Calculated results with some random noise added

Crystal	System	Functional	Result
4H-SiC	substitutional O on the C sublattice paired with Si in place of one C atom	approximate HSE06	charge-neutral pair binding energy 1.39 eV
HfO2	0 state of Ni on interstitial sites, polar orthorhombic	approximate r2SCAN	rate-limiting migration barrier (along [0 0 1]) 1.02 eV